Estimated by a model fitted to DFT

Task: estimate the estimated r2SCAN+rVV10 result for Ir(111) on ZnF2(100) (rutile structure) (remark: this method has passed no lab check, and failed one on pairs that react).
Answer: work of separation W_sep 0.51 J m⁻²

Q: What does estimated r2SCAN+rVV10 give for TaN(10-10) (P-6m2) grown on BaSrTi2O6(110) (I4mm) [perovskite (100)] (remark: this method failed a lab check: work of separation)?
A: The work of separation W_sep is 1.78 J m⁻².

Q: What does estimated r2SCAN+rVV10 give for W(100) (Im-3m) grown on ScSb(100) (Fm-3m)?
A: The work of separation W_sep is 2.89 J m⁻².

Task: estimate the estimated r2SCAN+rVV10 result for MoO2(001) (P42/mnm) grown on SrZrN2(10-14) (R-3m) (remark: this method failed a lab check: work of separation).
Answer: work of separation W_sep 1.8 J m⁻²